Machine-learning estimates, not calculations

formula  method  remark  work of separation W_sep [J/m²]
Pm-3m RuAl(110) on P42/mnm TiO2(100)  ML-predicted r2SCAN+rVV10  this method failed a lab check: work of separation  1.21
Ti2AlC (0001) [P6_3/mmc]/4H SiC (0001)B interface  ML-predicted r2SCAN+rVV10  this method failed a lab check: work of separation  6.49
La (0001) [P6_3/mmc]/CaSnO3 (001) [Pnma] interface  ML-predicted r2SCAN+rVV10  this method failed a lab check: work of separation  3.63
Rh (001)/Ta-ended 211 MAX-structured Ta2AlC (0001) interface  ML-predicted r2SCAN+rVV10  this method has passed no lab check, and failed one on pairs that react  6.68
P63/mmc Ho(0001) on Fddd RuGa2(001)  ML-predicted r2SCAN+rVV10  this method failed a lab check: work of separation  3.33
Zn (10-10) [P6_3/mmc]/NdCd (110) [Pm-3m] interface  ML-predicted r2SCAN+rVV10  -  1.86
Os (0001) [P6_3/mmc]/SrBi2O4 (100) [C2/m] interface  ML-predicted r2SCAN+rVV10  this method failed a lab check: work of separation  1.1
ZnAl2S4 (100) [Fd-3m]/KI (100) [Fm-3m] interface  ML-predicted r2SCAN+rVV10  -  0.29
YCo5 (10-10) [P6/mmm]/Ag (100) [Fm-3m] interface  ML-predicted r2SCAN+rVV10  -  2.69
BaTiO3 (100) [Amm2]/BaSb2O6 (11-20) [P-31m] interface  ML-predicted r2SCAN+rVV10  -  1.1
TiTc (100) [Pm-3m]/TiRu (100) [Pm-3m] interface  ML-predicted r2SCAN+rVV10  -  7.57
ThIr5 (10-10) [P6/mmm]/PdSi (111) [Pnma] interface  ML-predicted r2SCAN+rVV10  -  4.42